In3P (space group No. 166), (0001) surface plane by ML-r2SCAN+rVV10 -> surface energy per unit area 0.50 J m⁻²
Sr4Bi26Au33 (space group No. 6), (001) surface plane by ML-r2SCAN+rVV10 -> surface energy per unit area 0.58 J m⁻²
Na2NbI6 (space group R-3), (3-1-21) surface by ML-r2SCAN+rVV10 -> surface energy per unit area 0.18 J m⁻²
Ce7FeCo22Pt18 (space group No. 11), (011) surface plane by ML-RPBE -> surface energy per unit area 1.37 J m⁻²
TiNbVSn (space group No. 216), (110) surface plane by ML-DFT-r2SCAN -> surface energy per unit area 1.82 J m⁻²
YAg2GeAu3 (space group No. 47), (114) surface plane by ML-DFT-r2SCAN -> surface energy per unit area 0.85 J m⁻²
Ac2OsAl3 (space group P63/mmc), (11-20) surface by ML-DFT-r2SCAN -> surface energy per unit area 1.03 J m⁻²
GdBiGa2O6 (space group No. 31), (110) surface plane by ML-DFT-r2SCAN -> surface energy per unit area 1.07 J m⁻²
Cr4B3N (space group No. 63), (011) surface plane by ML-DFT-r2SCAN -> surface energy per unit area 2.69 J m⁻²
nickel orthoborate kotoite, (001) surface plane by ML-DFT-r2SCAN -> surface energy per unit area 1.01 J m⁻²
Cu3Pd4O12 (space group No. 204), (310) surface plane by ML-DFT-r2SCAN -> surface energy per unit area 1.31 J m⁻²
Zn2ReCa (space group No. 225), (110) surface plane by ML-DFT-r2SCAN -> surface energy per unit area 0.83 J m⁻²